Within ML-r²SCAN+rVV10, amorphous In0.39Zn0.35Ga0.26Ox (remark: a learned potential made the glass) is found to have an elastic modulus (E) of 103 GPa. Within ML-r2SCAN meta-GGA, La2Al13FeCo6Pd(010) surface in C2/m, monoclinic is found to have a work function of 4.0 eV. Within ML-r²SCAN+rVV10, O22H42Si2 in P-1 is found to have an effective mass of electrons of 0.6 m0. Within ML-DFT (PBEsol), Sc3TaTi2GaC3 in R-3m, rhombohedral is found to have an estimated band gap Eg of 0.0 eV. Within ML-r²SCAN on a learned potential's paths, tungsten interstitial migration in W3Ge in P42/n, tetragonal (path: the easiest) is found to have a migration barrier of 0.7 eV. Within ML-r2SCAN meta-GGA, RuPo5(11-1) surface in P2/m, monoclinic is found to have a work function of 4.4 eV. One sodium and one boron atom with their lattice sites swapped in NaAlB14 in Imma, orthorhombic (charge: 0) was studied in ML-r2SCAN meta-GGA, where its energy required to interchange two atoms on nearby lattice sites equals 6.0 eV. Within ML-r²SCAN+rVV10, amorphous B51Si34Y15 oxide (remark: a learned potential made the glass) is found to have a density of 2.6 g/cc. An isolated Sb solute atom in In in I4/mmm, tetragonal was studied in ML-r2SCAN meta-GGA, where its E_sol relative to the pure solute element equals 0.4 eV. Within ML-HSE06 hybrid DFT, AuScO2 in R-3m, rhombohedral is found to have an ε∞ of 5.7. PtCoO2 on AlGaAs2(001) was studied in ML-r²SCAN with HSE06 band edges (remark: this method failed a lab check), where its Schottky barrier Φn equals 1.1 eV. Fm-3m Co2MnSi(110) on Fddd Sc2S3(111) was studied in ML-r²SCAN+rVV10 with HSE06 band edges (remark: this method failed a lab check), where its Schottky barrier Φn equals 0.2 eV. Ca2AlSbAs in C2221 was studied in ML-r²SCAN+rVV10, where its modulus of rigidity equals 28 GPa. amorphous Al0.58Ca0.28B0.14O1.36 was studied in ML-r²SCAN+rVV10 (remark: a learned potential made the glass), where its formation energy per atom (E_form) equals -3.2 eV per atom. fcc Pt (100) on top of orthorhombic Bi2GeO5 (100) was studied in ML-r²SCAN+rVV10 (remark: this method failed a lab check), where its work of separation per unit area equals 1.6 J m-2. Within ML-r²SCAN+D4, InTa4Se9 in P3m1 is found to have a formation energy of -0.8 eV per atom.